At the ML-r2SCAN with HSE06's shift level, glassy Ca₀.₄₅Ge₀.₁₃Se₀.₄₂ (remark: a learned potential made the glass; this method failed a lab check) shows a predicted optical gap E_opt from Tauc extrapolation of 2.21 eV.

According to ML-r2SCAN with HSE06's shift, amorphous Si83B17 oxynitride with 25% N (remark: a learned potential made the glass; this method failed a lab check) has a predicted optical gap E_opt from Tauc extrapolation of 5.62 eV.

According to ML-r2SCAN with HSE06's shift, glassy sodium silicon aluminum oxynitride (Si/(Na+Si+Al) = 0.47, Al/(Na+Si+Al) = 0.06, N/(N+O) = 0.12) (remark: a learned potential made the glass; this method failed a lab check) has a predicted optical gap E_opt from Tauc extrapolation of 5.11 eV.

According to ML-r2SCAN with HSE06's shift, amorphous As41Te47Se12 (remark: a learned potential made the glass; this method failed a lab check) has a predicted optical gap E_opt from Tauc extrapolation of 0.78 eV.

At the ML-r2SCAN with HSE06's shift level, glassy Sb₀.₁₁Te₀.₆₅Se₀.₂₄ (remark: a learned potential made the glass; this method failed a lab check) shows a predicted optical gap E_opt from Tauc extrapolation of 0.59 eV.

According to ML-r2SCAN with HSE06's shift, glassy zirconium aluminum oxynitride (Al/(Zr+Al) = 0.14, N/(N+O) = 0.29) (remark: a learned potential made the glass; this method failed a lab check) has a predicted optical gap E_opt from Tauc extrapolation of 3.47 eV.

According to ML-r2SCAN with HSE06's shift, glassy W₀.₂₆Te₀.₀₆Se₀.₆₈ (remark: a learned potential made the glass; this method failed a lab check) has a predicted optical gap E_opt from Tauc extrapolation of 1.67 eV.

At the ML-r2SCAN with HSE06's shift level, amorphous Ga47Ge11Y6Te36 (remark: a learned potential made the glass; this method failed a lab check) shows a predicted optical gap E_opt from Tauc extrapolation of 0.88 eV.

At the ML-r2SCAN with HSE06's shift level, glassy Hf₀.₆₃Mg₀.₃₇O₁.₆₃ (remark: a learned potential made the glass; this method failed a lab check) shows a predicted optical gap E_opt from Tauc extrapolation of 5.60 eV.

At the ML-r2SCAN with HSE06's shift level, amorphous Hf65La20Fe11Ca4 oxide (remark: a learned potential made the glass; this method failed a lab check) shows a predicted optical gap E_opt from Tauc extrapolation of 4.69 eV.

At the ML-r2SCAN with HSE06's shift level, amorphous Zr45Co42Al13 oxide (remark: a learned potential made the glass; this method failed a lab check) shows a predicted optical gap E_opt from Tauc extrapolation of 4.20 eV.

At the ML-r2SCAN with HSE06's shift level, glassy hafnium strontium oxynitride (Sr/(Hf+Sr) = 0.44, N/(N+O) = 0.46) (remark: a learned potential made the glass; this method failed a lab check) shows a predicted optical gap E_opt from Tauc extrapolation of 3.21 eV.

At the ML-r2SCAN with HSE06's shift level, amorphous Sb37Se55S8 (remark: a learned potential made the glass; this method failed a lab check) shows a predicted optical gap E_opt from Tauc extrapolation of 1.37 eV.

At the ML-r2SCAN with HSE06's shift level, glassy hafnium scandium oxynitride (Sc/(Hf+Sc) = 0.33, N/(N+O) = 0.1) (remark: a learned potential made the glass; this method failed a lab check) shows a predicted optical gap E_opt from Tauc extrapolation of 4.28 eV.

At the ML-r2SCAN with HSE06's shift level, glassy Ge₀.₁₅Si₀.₂₉Se₀.₅₆ (remark: a learned potential made the glass; this method failed a lab check) shows a predicted optical gap E_opt from Tauc extrapolation of 1.91 eV.

According to ML-r2SCAN with HSE06's shift, glassy La₀.₂₁Se₀.₆₁S₀.₁₈ (remark: a learned potential made the glass; this method failed a lab check) has a predicted optical gap E_opt from Tauc extrapolation of 1.77 eV.